Cd2Zn3Se5 (I-4m2) (at 300 K) was studied in ML-DFT (r2SCAN), where its lattice thermal conductivity without isotope scattering equals 5.8 W/m-K.